# Estimates from a network trained on simulations (not first-principles results)

Formula  Symmetry  Theory  mh* [m_e]
Ba2Mg(HPO4)2(H2PO4)2  P21/c, No. 14  ML-DFT-r2SCAN  16.3
Ba6Mo5AsO24  P-1, No. 2  ML-DFT-r2SCAN  16.9
BaH2C4O4  C2/c, No. 15  ML-DFT-r2SCAN  4.9
TlIn3Sb4Se16  I-43m, No. 217  ML-r2SCAN+rVV10  2.09